Values estimated by a neural network for known or invented materials (not first-principles results)

At the ML model of a learned potential level, a-Si8Sb17Te75 shows a density of 5.61 g/cc.